Estimates for ideal, clean interfaces

According to ML-estimated r2SCAN+rVV10, ScPt(110)/Si(111) (remark: this method failed a lab check: work of separation) has a work of separation of 3.06 J/m². At the ML-estimated r2SCAN+rVV10 level, Pt$_{2}$Si(112)/Mg$_{2}$NF(101) (remark: this method failed a lab check: work of separation) shows a work of separation of 1.4 J/m². According to ML-estimated r2SCAN+rVV10, LaOBr(001)/AlInP$_{2}$(112) [zincblende (110)] has a work of separation of 0.33 J/m². At the ML-estimated r2SCAN+rVV10 level, ThCl$_{4}$(100)/NaCl(110) shows a work of separation of 0.14 J/m².